Every entry in this file is a machine-learned estimate of what the listed functional would return, not a calculated or measured result. Some random noise has been added.

In surrogate r2SCAN, the dopant segregation energy (positive if the dopant prefers the semiconductor interior to every interface site) associated with the ScRu/Si(111) interface with P on the Si sublattice (remark: an idealized interface) is -1.4 eV.
Result for the W/Si(111) interface with substitutional S (remark: an idealized interface), surrogate r2SCAN level, dopant segregation energy (best interface site relative to the semiconductor interior, negative if the interface is preferred): about -2.04 eV.
Surrogate r2SCAN best-site segregation energy (interface minus semiconductor interior) for Hf at an interstitial site at the interface between YGe and Si(001) (remark: an idealized interface): -2.50 eV.
System: Sr substituting for Ga in the first coordination shell of an interstitial Co atom in zinc-blende GaSb; functional: surrogate HSE06; defect-pair binding energy (all species neutral, positive for attraction): 1.69 eV.
[surrogate r2SCAN] The film-substrate work of separation (including relaxation, with the impurity remaining on the surface where it is more stable) for polar orthorhombic hafnia-type HfO2(210) coated with Nb(110), with 8.8e14 H atoms per square centimetre at the boundary (remark: not checked against measurements) is 1.0 J/m².
We report the surrogate HSE06 neutral complex binding energy for a pair of adjacent defects in BN (P63/mmc) comprising the W_B substitutional defect and a vacancy left by a missing B atom as 5.0 eV.
The surrogate r2SCAN functional places the segregation energy (minimum dopant energy over interface sites minus its energy within the semiconductor) for the Cl interstitial at the junction of CoAl and Si(001) (remark: an idealized interface) at -4.6 eV.
Estimated pairwise binding energy for a pair of adjacent defects in SiGe, ordered as zinc blende (the real alloy is random) comprising a single Na interstitial and Ta substituting for Ge (remark: all defects neutral) (surrogate HSE06): 0.84 eV.
Modelling TiN(001)/N-ended TaN(10-12) (tungsten carbide structure) with 2.3e14 Mn atoms per square centimetre between film and substrate (remark: not checked against measurements) with surrogate r2SCAN, one finds that the separation energy per unit area (after relaxation, impurity kept on the side that minimizes the energy) is 0.7 J/m2.
The short answer is that the surrogate HSE06 association energy (energy released on pairing, with all species neutral) for a defect pair in zinc-blende CdTe with substitutional F on the Te site next to Si at a site normally held by Te is 1.2 eV.
If surrogate HSE06 is used for one Al atom in an interstitial position in the first coordination shell of the Zr interstitial in litharge-type SnO, the resulting binding energy (neutral pair relative to its separate neutral parts, positive if bound) is -0.37 eV.
